Crystal & Space group & Case & Method & Remark & Ionisation energy [eV] \\
\hline
Cs₂Ca₃H₈ (cesium calcium hydride) & C2/m & (311̄)-oriented surface & ML-r2SCAN & - & 4.55 \\
GeP2 & P-421m & (201) surface & ML-r2SCAN & - & 5.54 \\
CeSe₂I₂ & C2/m & (001)-oriented surface & ML-r2SCAN+rVV10 & - & 6.08 \\
silicon carbide & Pnnm & (110)-oriented surface & ML-r2SCAN & - & 5.59 \\
InGa₂Fe₃N₆ (indium gallium iron nitride) & P1̄ & (010)-oriented surface & ML-r2SCAN+rVV10 & - & 4.82 \\
NaMgSb (sodium magnesium antimonide) & P4/mmm & (102)-oriented surface & ML-r2SCAN & - & 3.78 \\
KMgAsO₄ & I4̄ & (210)-oriented surface & ML-r2SCAN & - & 6.30 \\
perovskite manganese titanate & - & (102)-oriented surface & ML-r2SCAN+U & - & 5.61 \\
Mg2PaPuO8 & Cmmm & (132) surface & ML-r2SCAN & - & 6.92 \\
Pt(ClO₃)₂ & Fdd2 & (310)-oriented surface & ML-r2SCAN & - & 7.03 \\
Be₂PtO₃ (beryllium platinum oxide) & P4₂/mmc & (001)-oriented surface & ML-r2SCAN+rVV10 & - & 5.25 \\
NbH₂RhPbF₁₃ & C2/c & (001)-oriented surface & ML-r2SCAN+rVV10 & - & 8.75 \\
CaSc2S4 & Cmce & (010) surface & ML-r2SCAN & - & 5.52 \\
Pb₃Zr₂TiO₁₂ (lead zirconium titanium oxide) & Pc & (230)-oriented surface & ML-PBEsol & - & 6.90 \\
GeMoO₄ & Cmmm & (101)-oriented surface & ML-r2SCAN & - & 5.36 \\
SrTb₂ZnO₅ (strontium terbium zinc oxide) & I4/mcm & (112)-oriented surface & ML-r2SCAN & 4f levels left out & 5.28 \\
Cu2CaMg2HfN4 & P-3m1 & (01-12) surface & ML-r2SCAN+rVV10 & - & 3.20 \\
barium bromate & Pa3̄ & (111)-oriented surface & ML-PBEsol & - & 7.15 \\
potassium plumbite & P1̄ & (011̄)-oriented surface & ML-r2SCAN & - & 3.51 \\
DyICl₂ & Cmcm & (010)-oriented surface & ML-r2SCAN & 4f levels left out & 6.88 \\
K₃SbSe₃ & P2₁3 & (100)-oriented surface & ML-r2SCAN+rVV10 & - & 4.28 \\
NaGe₂N₃ & Cmc2₁ & (110)-oriented surface & ML-r2SCAN & - & 4.88 \\
Rb₂MgBr₄ (rubidium magnesium bromide) & Cmmm & (151)-oriented surface & ML-r2SCAN+rVV10 & - & 6.20 \\
scandium disilicate & C2/c & (110)-oriented surface & ML-r2SCAN & - & 7.60 \\
Tl2YBiSe4 & P2/m & (011) surface & ML-r2SCAN+rVV10 & - & 4.82 \\
MnSn₂O₃ (manganese tin oxide) & Pnma & (010)-oriented surface & ML-r2SCAN+rVV10 & - & 4.45 \\
Na₂ZnGeS₄ & I4̄2m & (110)-oriented surface & ML-r2SCAN+rVV10 & - & 4.35 \\
Na₂GaRhSe₄ (sodium gallium rhodium selenide) & I4̄2m & (112)-oriented surface & ML-r2SCAN & - & 4.99 \\
SrGdAgS₃ (strontium gadolinium silver sulfide) & C2/m & (100)-oriented surface & ML-r2SCAN & - & 4.95 \\
In₂AlAsSe₃ & Cc & (010)-oriented surface & ML-r2SCAN & - & 5.71 \\
Cs₂Zn₃GeP₄ & C222 & (001)-oriented surface & ML-r2SCAN & - & 1.28 \\
Rb2AgBiCl6 & Fm-3m & (111) surface & ML-r2SCAN & - & 5.64 \\